Predictions of a model fitted to DFT for materials that may not exist (not calculations).

* film of Zr$_{3}$In on CdSe (0001): ML-r2SCAN with HSE06 band edges (remark: this method failed a lab check) electron Schottky barrier -0.53 eV
* film of La on β-Ga$_{2}$O$_{3}$ (001): ML-r2SCAN with HSE06 band edges (remark: this method failed a lab check) electron Schottky barrier -0.12 eV